Estimated by a model fitted to DFT

When P63/mmc Ti2InN(10-10) on P4/mmm TaRu(101) is calculated with ML-predicted r²SCAN+rVV10, the work of separation is 2.19 J/m².

When orthorhombic Sr2Si (100) on top of monoclinic ScTaO4 (010) is calculated with ML-predicted r²SCAN+rVV10, the work of separation is 1.01 J/m².

We ran ML-predicted r²SCAN+rVV10 on cubic CoSi2 (110) on top of TiO2 (110) [P42/mnm] (remark: this method failed a lab check: work of separation) and found that its work of separation is 1.37 J/m².

We ran ML-predicted r²SCAN+rVV10 on cubic Ca (110) on top of cubic ScAl3 (110) and found that its work of separation is 1.85 J/m².